Rough figures, taken from calculations and perturbed at random

Task: estimate the approximate HSE06 result for the N_O defect in β-Ga2O3.
Answer: (+/2+) level relative to the valence band maximum 0.95 eV

Task: estimate the approximate HSE06 result for F on O's site next to interstitial H in HfO2 (Pca21).
Answer: (2-/0) level relative to the valence band maximum 5.19 eV

Q: What does approximate HSE06 give for Al on Si's site next to As on Si's site in diamond cubic Si (Fd-3m)?
A: The binding energy E_b (positive if bound) for neutral pair from neutral constituents is 2.33 eV.

Q: What does approximate HSE06 give for C on O's site next to Mg on Zr's site in monoclinic ZrO2 (P21/c) (remark: C_O(+6) may not be converged)?
A: The binding energy E_b (positive if bound) for (C_O-Mg_Zr) (q = +4) formed from C_O (q = +6) + Mg_Zr (q = -2) is 3.07 eV.